Estimated by a model fitted to DFT

| formula | system | theory | remark | result |
|---|---|---|---|---|
| polar orthorhombic HfO2 | complex of In on the Hf site and La at a Hf site | surrogate HSE06 | shallow levels aren't counted | transition level for +2/+1 relative to the VBM 0.36 eV |
| wurtzite AlN | diffusing Mo interstitials in the +3 charge state | surrogate r2SCAN | - | migration barrier 2.16 eV |